Predictions of a model fitted to DFT for known or invented materials

Formula, Method, Remark, Unrelaxed Wad [J/m^2]
"Ir3Ni/ZrO2 interface, with 2 interfacial O atoms per nm²", ML-r2SCAN, a learned potential made the glass, 2.11
"crystalline MoV/ZrO2 interface, with 7 interfacial O atoms per nm²", ML-r2SCAN, a learned potential made the glass, 2.85
crystalline TiZrC2 on amorphous HfO2, ML-r2SCAN, a learned potential made the glass, 1.78
BeIn/ZrO2 interface, ML-r2SCAN, a learned potential made the glass, 1.99
V3Al on amorphous ZrO2, ML-r2SCAN, a learned potential made the glass, 2.94
crystalline Nb3TiN4 on amorphous Al2O3, ML-r2SCAN, a learned potential made the glass, 1.22
"Re3La/HfO2 interface, with 4.5 interfacial O atoms per nm²", ML-r2SCAN, a learned potential made the glass, 3.02
ZrSn/Al2O3 interface, ML-r2SCAN, a learned potential made the glass, 1.13